Estimates for ideal, clean interfaces

1. hexagonal Ta4AlC3(0001) grown on TiAl3-type NbGa3(101): surrogate r²SCAN+rVV10 work of separation 3.97 J/m²